Estimates, from a fitted model

compound | ML-estimated bulk modulus K [GPa]
ZnGdSbO: 72
Cu4C: 140
Mg0.85Fe0.15O: 160
PbAlF7: 32
HIr8: 340
Rh3SnPr: 140
cubic Sr2CrReNi0.24O5.76 [Fm-3m]: 160
tetragonal Al2MgSe4 [I-4]: 42
Rh3Co2KO8: 140
NiTe2HF13: 16
Yb3IO4: 90
Zr5Ge4: 130
Mo3Si7: 200
rhombohedral Si3.76Sn0.24As2.65 [R-3m]: 55
Ni2SiTe4: 49
Au7Tl3: 90